Surrogate-model predictions for known or invented materials.

When the W5Si3-type V5Si3(110)/B3 BeTe(110) interface is calculated with ML-r2SCAN+rVV10 with HSE06 band edges (remark: this method failed a lab check), the electron barrier height is 1.2 eV.
We ran ML-r2SCAN+rVV10 on the (110) surface of Ca3PCl3 in Pm-3m and found that its surface energy σ is 0.7 J/m².
We ran an ML model of a dielectric-dependent hybrid+SOC on a β-Al0.25In0.5Ga1.25O3/β-AlIn0.25Ga0.75O3 heterostructure grown on β-Al0.5In0.5GaO3(−201) (remark: this method failed a lab check) and found that its conduction band offset (β-AlIn0.25Ga0.75O3 relative to β-Al0.25In0.5Ga1.25O3) is 0.5 eV.
We ran ML-HSE on HU3O8 in P-6 and found that its estimated E_gap is 3.1 eV.
When Sn2TiCd2O8 in P-1 is calculated with ML-r²SCAN, the electronic contribution to the dielectric constant is 4.5.
We ran ML-r²SCAN on a (101)-oriented surface of Ir2MgY3 in P4/mmm and found that its surface energy σ is 1.3 J/m².
We ran ML-HSE on Li5ScSi2O8 in P21 and found that its estimated E_gap is 6.8 eV.
When oxygen vacancy hopping in ZrBe2O4 in Pbam (ion charge: -2, path: the easiest) is calculated with ML-r2SCAN on a learned potential's paths, the diffusion energy barrier is 0.9 eV.
We ran ML-r2SCAN with HSE06 band edges on the point defect La_i in Cu2MgLa6Te8S4 in Cm (remark: further charges may be stable) and found that its trap level Et − Ev (1+/0) is 1.1 eV.
When RhNi6Tc9 in R-3m is calculated with ML-r²SCAN, the intraband plasma frequency is 3.7 eV.
When PuU2Ca3N6 in C2/m is calculated with ML-r²SCAN, the formation enthalpy is -1.5 eV per atom.
When FePd3Pt2 in Cmmm is calculated with ML-r²SCAN, the intraband plasma frequency is 5.3 eV.